These calculated values have been blurred a little, so none is exact.

Estimated unrelaxed W<sub>ad</sub> for an Ag<sub>3</sub>Sr/a-SiO<sub>2</sub> stack (remark: a learned potential made the glass) (approximate r²SCAN): 1.83 J m-2.
The approximate r²SCAN+rVV10 prediction for the work per unit area to rigidly separate the interface of an iridium(110) contact to single-layer platinum disulfide is 2.11 J m-2.
Based on approximate r²SCAN, the unrelaxed W<sub>ad</sub> for crystalline W3AlN4 on amorphous HfO2 with 2 O/nm² between them (remark: a learned potential made the glass) is estimated at about 2.69 J m-2.
System: a crystalline Au<sub>3</sub>W/a-Al<sub>2</sub>O<sub>3</sub> stack, interfacial oxygen 2 nm⁻² (remark: a learned potential made the glass); functional: approximate r²SCAN; unrelaxed W<sub>ad</sub>: 1.74 J m-2.
Checked the approximate r²SCAN+rVV10 work per unit area to rigidly separate the interface for a niobium(110) contact to single-layer gallium(II) sulfide (remark: the sheet didn't stay whole) and got 5.12 J m-2.
If approximate r²SCAN is used for a crystalline Mo<sub>3</sub>TaN<sub>4</sub>/a-HfO<sub>2</sub> stack, interfacial oxygen 4.5 nm⁻² (remark: a learned potential made the glass), the resulting unrelaxed W<sub>ad</sub> is about 4.41 J m-2.
Approximate r²SCAN+rVV10 puts the work per unit area to rigidly separate the interface for a zirconium carbide (100) contact to single-layer tin selenide (remark: the sheet didn't stay whole) at about 0.80 J m-2.
For reference, the approximate r²SCAN unrelaxed W<sub>ad</sub> for a largely disordered MgZr/a-HfO<sub>2</sub> stack, interfacial oxygen 4.5 nm⁻² (remark: a learned potential made the glass) is 3.0 J m-2.
Method: approximate r²SCAN+rVV10; property: work per unit area to rigidly separate the interface; structure: an arsenic(01-12) contact to single-layer zirconium disulfide; value: 0.02 J m-2.
Approximate r²SCAN predicts the unrelaxed W<sub>ad</sub> for a crystalline AlTa/a-HfO<sub>2</sub> stack, interfacial oxygen 2 nm⁻² (remark: a learned potential made the glass) to be 2.45 J m-2.
In the case of monolayer Bi2Se3 on Cd(10-10), the work per unit area to rigidly separate the interface from approximate r²SCAN+rVV10 is 0.69 J m-2.
Within the approximate r²SCAN approximation, the unrelaxed W<sub>ad</sub> for an Y<sub>3</sub>Zr/a-SiO<sub>2</sub> stack (remark: a learned potential made the glass) takes the value about 2.93 J m-2.
Q: What is the approximate r²SCAN+rVV10 work per unit area to rigidly separate the interface for a chromium(110) contact to single-layer titanium trisulfide (remark: the sheet didn't stay whole)? A: about 4.4 J m-2.
